Surrogate-model predictions

With ML-predicted r²SCAN+rVV10, we obtain for a film of tetragonal MnF2(100) on cubic NaF(100) a work of separation of 0.49 J m⁻².

Calculations on P4/mmm MnIr(112) on P63/mmc Tc(10-11) with ML-predicted r²SCAN+rVV10 yield a work of separation of 4.85 J m⁻².

With ML-predicted r²SCAN+rVV10, we obtain for a film of trigonal CaI2(0001) on tetragonal Ca4As2O(001) a work of separation of 0.19 J m⁻².

Calculations on a film of monoclinic TaSb2(001) on D03 LaMg3(111) with ML-predicted r²SCAN+rVV10 yield a work of separation of 2.69 J m⁻².

With ML-predicted r²SCAN+rVV10, we obtain for a film of cubic ScPt3(111) on rhombohedral NaBiO3(0001) (remark: this method failed a lab check: work of separation) a work of separation of 3.54 J m⁻².

With ML-predicted r²SCAN+rVV10, we obtain for Cu(111) in contact with PbF2(110) (remark: this method failed a lab check: a work of adhesion's change between two substrates) a work of separation of 0.51 J m⁻².

Calculations on a film of cubic LaS(100) on hexagonal WN(0001) with ML-predicted r²SCAN+rVV10 yield a work of separation of 3.99 J m⁻².

With ML-predicted r²SCAN+rVV10, we obtain for Pt(111) in contact with LiTaO3(10−10) (remark: this method failed a lab check: a work of adhesion's change between two substrates) a work of separation of 1.17 J m⁻².

With ML-predicted r²SCAN+rVV10, we obtain for Ba(110) in contact with graphite-structured C(0001) (remark: this method failed its lab check) a work of separation of 0.65 J m⁻².

Calculations on a film of cubic Xe(111) on antifluorite K2Te(111) with ML-predicted r²SCAN+rVV10 yield a work of separation of 0.13 J m⁻².

Calculations on a film of tetragonal Mn3Ga(001) on marcasite-type NiSb2(010) with ML-predicted r²SCAN+rVV10 yield a work of separation of 2.3 J m⁻².

Calculations on a film of trigonal SiTe2(0001) on cubic Si(100) with ML-predicted r²SCAN+rVV10 (remark: this method failed a lab check: work of separation) yield a work of separation of 1.17 J m⁻².

Calculations on a film of L12 Ni3Si(111) on hexagonal MgB2(10-11) with ML-predicted r²SCAN+rVV10 yield a work of separation of 3.61 J m⁻².

With ML-predicted r²SCAN+rVV10, we obtain for Fd-3m ScNi2(100) on Fm-3m Al(111) a work of separation of 3.83 J m⁻².

With ML-predicted r²SCAN+rVV10, we obtain for a film of cubic TiW(110) [bcc (110)] on hexagonal Co(10-11) a work of separation of 5.35 J m⁻².

Calculations on a film of monoclinic NbSb2(10-1) on tetragonal Nb5Se4(100) with ML-predicted r²SCAN+rVV10 yield a work of separation of 0.46 J m⁻².